Machine-learning estimates, not calculations

ML-HSE06 predicts that S substituting for O next to a Zn atom occupying a Si site in Si2N2O (Cmc21) (remark: shallow levels aren't counted) has a distance of the +3/+2 level below the conduction band of 6.09 eV.

estimated HSE06 predicts that one Mg atom in place of a host Al atom in the first coordination shell of substitutional P on the Al site in θ-Al2O3 (C2/m) has a neutral complex dissociation energy of 4.23 eV.

surrogate HSE06 gives Nb substituting for Ga and the Fe-on-Ga substitution side by side in wurtzite GaN a charge-conserving binding energy for Fe_Ga(0) + Nb_Ga(+2) → Fe_Ga–Nb_Ga(+2) of 0.12 eV.

ML-estimated r2SCAN gives interstitial Pd carrying total charge +2 in orthorhombic YF3 an energy barrier for diffusion (excluding formation) of 1.82 eV.

ML-predicted HSE06 predicts that Cu_Si bound to a nearest-neighbour Si vacancy [-2] in SiC (F-43m) (3C) has a migration barrier of 3.7 eV.

estimated HSE06 predicts that a nearest-neighbor pair of a Sn atom occupying a Si site and Sn substituting for Si in hafnon (HfSiO4) has a complex binding energy with E_F at mid-gap of -0.11 eV.

ML-estimated HSE06 predicts that Sr on Al's site next to Y on Al's site in 2H-AlN (remark: shallow levels aren't counted) has a ε(+1/0) referenced to the valence band edge of 0.78 eV.

ML-estimated HSE06 gives interstitial F with Nb occupying one Hf site as its nearest neighbour in monoclinic HfO2 (P21/c) a binding energy (positive if they attract) (Nb_Hf(+1) + F_i(0) → Nb_Hf–F_i(+1)) of -0.02 eV.

ML-estimated HSE06 predicts that Ba substituting for Zr next to Al at a site normally held by Si in zircon-type ZrSiO4 (remark: shallow levels aren't counted) has a -1/-2 level relative to the VBM of 1.89 eV.

ML-HSE06 predicts that C on O's site next to interstitial Cr in hexagonal La2O3 (P-3m1) (remark: shallow levels aren't counted) has a +6/+5 level, VBM-referenced of 2.27 eV.

ML-estimated HSE06 predicts that interstitially diffusing Co, q = +3 in CaF2 (Fm-3m) (fluorite-type) has a hopping barrier for long-range diffusion of 2.49 eV.

estimated r2SCAN gives As_Si with a neighbouring V_Si with charge +1 in Si (Fd-3m) (diamond-cubic) a rate-limiting migration barrier of 1.18 eV.

ML-HSE06 gives Nb on interstitial sites in the 0 charge state in SiGe, ordered as zinc blende (the real alloy is random) a migration barrier of 2.1 eV.

ML-HSE06 gives substitutional Ag on the C site directly beside Pd at a site normally held by C in diamond (C) a complex binding energy, Ag_C(-2) + Pd_C(-1) → Ag_C–Pd_C(-3) of 2.93 eV.

ML-estimated HSE06 predicts that Ba at a Ga site next to Cd substituting for In in InGaZnO4 (P2/m) (an ordered alloy) has a reaction energy gain for Ba_Ga(0) + Cd_In(-1) → Ba_Ga–Cd_In(-1) of 0.28 eV.

ML-estimated HSE06 predicts that the Fe_Ga-Ni_Ga pair in beta-Ga2O3 (C2/m) has a neutral binding energy of 0.14 eV.

surrogate HSE06 predicts that calcium at a gallium site paired with a magnesium atom occupying a gallium site in zinc-blende GaP (remark: shallow levels aren't counted) has an energy of the -1/-2 transition below the conduction band bottom of 1.85 eV.

ML-HSE06 predicts that a complex of a Cl_N substitution and magnesium at a boron site in h-BN (P63/mmc) has a complex binding energy for total charge +1 of 3.71 eV.

ML-predicted HSE06 predicts that F on O's site next to Si on O's site in α-quartz SiO2 has a pair binding energy (F_O(-1) + Si_O(-2) → F_O–Si_O(-3)) of -0.02 eV.

ML-HSE06 gives a single O atom replacing Hf directly beside the Zn_Zr substitutional defect in HfZrO4 (Pc) (an ordered alloy) a binding energy associated with O_Hf(+1) + Zn_Zr(-2) → O_Hf–Zn_Zr(-1) of 0.95 eV.

estimated r2SCAN predicts that Te_int in the +2 charge state in InP (zinc-blende) has a migration barrier of 1.33 eV.

ML-predicted HSE06 gives a single Ge atom replacing Zn and the C_i defect side by side in sphalerite ZnTe a binding energy of the +1 complex of 0.93 eV.

ML-estimated HSE06 predicts that Ge on Zr's site next to In on Zr's site in monoclinic ZrO2 (P21/c) has a complex binding energy, Ge_Zr(-2) + In_Zr(-1) → Ge_Zr–In_Zr(-3) of -0.18 eV.

estimated HSE06 predicts that Sc at a site normally held by In and a single Mo atom replacing In side by side in bixbyite In2O3 has an energy released by the reaction Mo_In(+1) + Sc_In(0) → Mo_In–Sc_In(+1) of 0.05 eV.